Estimated by a model fitted to DFT

| crystal | functional | remark | work of separation [J/m²] |
|---|---|---|---|
| orthorhombic WTe2 (001) deposited on zircon-type NbBO4 (100) | ML-predicted r2SCAN+rVV10 | this method failed a lab check: work of separation | 0.32 |
| cubic Pd3Sn (111) deposited on cubic PrB6 (111) | ML-predicted r2SCAN+rVV10 | - | 2.41 |
| cubic V3Ge (110) deposited on rhombohedral KLaO2 (0001) | ML-predicted r2SCAN+rVV10 | this method failed a lab check: work of separation | 0.57 |
| tetragonal Cu2CdSiTe4 (103) deposited on tetragonal InGaSb2 (100) [zincblende (110)] | ML-predicted r2SCAN+rVV10 | - | 0.61 |
| Pm-3m SrZrO3(100) on Fm-3m LiI(110) | ML-predicted r2SCAN+rVV10 | - | 0.79 |
| orthorhombic Zr3AlN (001) deposited on monoclinic La2SiO5 (100) | ML-predicted r2SCAN+rVV10 | this method failed a lab check: work of separation | 1.39 |
| monoclinic CuAl (11-2) deposited on MgCu2-type ScNi2 (111) | ML-predicted r2SCAN+rVV10 | - | 3.65 |
| I4/mmm Y2BiO2(101) on P63/mmc Ti2GaN(0001) | ML-predicted r2SCAN+rVV10 | - | 2.33 |